IIRC the ML-estimated lattice parameter of RbNiGaF₆ (P321) is around 7.41 ångströms.

IIRC the ML-estimated lattice parameter of BaMn₁₃ (Fm3̄c) is around 8.35 ångströms.

IIRC the ML-estimated lattice parameter of Na2Si4O9 (P-3c1) is around 9.08 ångströms.

IIRC the ML-estimated lattice parameter of MgAg₂SnS₄ (I4̄2m) is around 6.054 ångströms.

IIRC the ML-estimated lattice parameter of Pd₁.₉Ru₀.₁MnSn (Fm3̄m) is around 5.900 ångströms.

IIRC the ML-estimated lattice parameter of Al₂CaNi₂ (I4/mmm) is around 4.520 ångströms.

IIRC the ML-estimated lattice parameter of InSb0.99N0.01 (F-43m) is around 7.25 ångströms.